Surrogate-model predictions

1. ZrSi(010) [Cmcm] with a LuMg(111) [Pm-3m] overlayer: surrogate r²SCAN+rVV10 work per unit area to separate the interface into two free surfaces 2.21 J/m^2
2. Zr(0001) on Ta2O5(110) (B-type pentoxide structure): surrogate r²SCAN+rVV10 (remark: this method failed a lab check: a work of adhesion's change between two substrates) reversible work per unit area to separate the interface into two free surfaces 2.53 J/m^2
3. Fm-3m Co2MnSi(110) on I-42d AgAlTe2(101): surrogate r²SCAN+rVV10 (remark: this method failed a lab check: work of separation) work per unit area to separate the interface into two free surfaces 1.51 J/m^2
4. CuAlO2(01-12) [R-3m] with a Mg3NF3(100) [Pm-3m] overlayer: surrogate r²SCAN+rVV10 work per unit area to separate the interface into two free surfaces 1.44 J/m^2
5. P-6m2 TaN(10-10) on P42/mnm IrO2(101): surrogate r²SCAN+rVV10 work per unit area to separate the interface into two free surfaces 2.04 J/m^2
6. SrGeTeO6(11-20) [P312] with an Al2O3(100) [C2/m] overlayer: surrogate r²SCAN+rVV10 work per unit area to separate the interface into two free surfaces 1.51 J/m^2
7. CuI(10-10) [P63mc] with a RbHoS2(0001) [R-3m] overlayer: surrogate r²SCAN+rVV10 work per unit area to separate the interface into two free surfaces 0.27 J/m^2
8. PdGa(100) [P213] with a NbSe3(001) [P21/m] overlayer: surrogate r²SCAN+rVV10 work per unit area to separate the interface into two free surfaces 0.96 J/m^2
9. orthorhombic perovskite-type NaTaO3(120)–Ca(111) interface: surrogate r²SCAN+rVV10 (remark: this method failed a lab check: a work of adhesion's change between two substrates) reversible work per unit area to separate the interface into two free surfaces 1.36 J/m^2
10. Pm-3m CsPbF3(110) on P4mm PbTiO3(100): surrogate r²SCAN+rVV10 work per unit area to separate the interface into two free surfaces 1.32 J/m^2
11. FePt(001) [P4/mmm] with a Fe(100) [Im-3m] overlayer: surrogate r²SCAN+rVV10 work per unit area to separate the interface into two free surfaces 4.44 J/m^2
12. Sr3BiN(110) [Pm-3m] with a SrZrO3(110) [Pm-3m] overlayer: surrogate r²SCAN+rVV10 work per unit area to separate the interface into two free surfaces 0.61 J/m^2
13. I41/amd YSi2(001) on Fm-3m Rb2Te(110): surrogate r²SCAN+rVV10 (remark: this method failed a lab check: work of separation) work per unit area to separate the interface into two free surfaces 0.45 J/m^2
14. TaO2(100) [P42/mnm] with a Nb5Se4(110) [I4/m] overlayer: surrogate r²SCAN+rVV10 work per unit area to separate the interface into two free surfaces 0.69 J/m^2
15. NaCl(100) [Fm-3m] with a SrTl(110) [Pm-3m] overlayer: surrogate r²SCAN+rVV10 (remark: this method failed a lab check: work of separation) work per unit area to separate the interface into two free surfaces 0.42 J/m^2
16. Ca3AsN(100) [Pnma] with a TlBr(110) [Pm-3m] overlayer: surrogate r²SCAN+rVV10 work per unit area to separate the interface into two free surfaces 0.97 J/m^2
17. rutile-type MgF2(101)–Li(110) interface: surrogate r²SCAN+rVV10 (remark: this method failed a lab check: a work of adhesion's change between two substrates) reversible work per unit area to separate the interface into two free surfaces 0.74 J/m^2
18. ScAlN2(100) [Pmc21] [wurtzite (11-20)] with a PdCoO2(0001) [R-3m] overlayer: surrogate r²SCAN+rVV10 (remark: this method failed a lab check: work of separation) work per unit area to separate the interface into two free surfaces 3.35 J/m^2
19. I4/m Ta4N5(100) on Fm-3m Pb(100): surrogate r²SCAN+rVV10 work per unit area to separate the interface into two free surfaces 1.36 J/m^2
20. BaNiF6(11-20) [R-3m] with a FeSi(100) [P213] overlayer: surrogate r²SCAN+rVV10 work per unit area to separate the interface into two free surfaces 2.59 J/m^2
21. LuMg(100) [Pm-3m] with an Ir3Si4(100) [Pnma] overlayer: surrogate r²SCAN+rVV10 work per unit area to separate the interface into two free surfaces 4.2 J/m^2
22. GaAs(100) [F-43m] with a ThTe(110) [Pm-3m] overlayer: surrogate r²SCAN+rVV10 (remark: this method failed a lab check: work of separation) work per unit area to separate the interface into two free surfaces 1.57 J/m^2
23. P6/mmm HfB2(10-11) on P6/mmm ScB2(10-11): surrogate r²SCAN+rVV10 work per unit area to separate the interface into two free surfaces 6.09 J/m^2
24. Ce(001) on HfSiO4(100) (zircon structure): surrogate r²SCAN+rVV10 (remark: this method failed a lab check: a work of adhesion's change between two substrates) reversible work per unit area to separate the interface into two free surfaces 1.48 J/m^2
25. Pm-3n Nb3Sn(110) on P6/mmm NbB2(10-11): surrogate r²SCAN+rVV10 work per unit area to separate the interface into two free surfaces 4.38 J/m^2
26. Fm-3m Th(110) on Pnma YF3(010): surrogate r²SCAN+rVV10 (remark: this method failed a lab check: work of separation) work per unit area to separate the interface into two free surfaces 0.67 J/m^2
27. Pm-3m LuPd(100) on Fm-3m Mg2Sn(111): surrogate r²SCAN+rVV10 (remark: this method failed a lab check: work of separation) work per unit area to separate the interface into two free surfaces 1.73 J/m^2
28. NiF2(100) [P42/mnm] with a Pd4S(100) [P-421c] overlayer: surrogate r²SCAN+rVV10 (remark: this method failed a lab check: work of separation) work per unit area to separate the interface into two free surfaces 0.76 J/m^2
29. Cd(0001) on N-ended TaN(0001) (tungsten carbide structure): surrogate r²SCAN+rVV10 (remark: this method has passed no lab check, and failed one on pairs that react) reversible work per unit area to separate the interface into two free surfaces 1.53 J/m^2
30. SrPd5(10-10) [P6/mmm] with a Pa(101) [I4/mmm] overlayer: surrogate r²SCAN+rVV10 work per unit area to separate the interface into two free surfaces 5.53 J/m^2
31. BaSnF6(11-20) [R-3] with an Al(100) [Fm-3m] overlayer: surrogate r²SCAN+rVV10 (remark: this method failed a lab check: work of separation) work per unit area to separate the interface into two free surfaces 0.35 J/m^2
32. PbBr2(001) [Pnma] with a BiGaO3(100) [Pcca] overlayer: surrogate r²SCAN+rVV10 work per unit area to separate the interface into two free surfaces 0.37 J/m^2